# Properties predicted by machine learning for possibly hypothetical materials

ML-r2SCAN+rVV10 run on B1 Cl1 O1 (P4/nmm), at 300 K finished: lattice thermal conductivity κ_pure of isotopically pure material = 8.7 W/(m·K)
ML-r2SCAN run on Al2 Bi5 Cu3 O12 (C2/m), at 300 K finished: lattice thermal conductivity κ_pure of isotopically pure material = 2.26 W/(m·K)